| Formula | Functional | Result |
|---|---|---|
| Pm-3m CsPbF3(100) on I4/mmm CaO2(001) | ML-r2SCAN+rVV10 with HSE06 band edges | E_v(CsPbF3) - E_v(CaO2) 1.42 eV |
| Fm-3m KCl(100) on Fd-3m ZnCr2O4(100) | ML-r2SCAN+rVV10 with HSE06 band edges | E_v(KCl) - E_v(ZnCr2O4) -1.27 eV |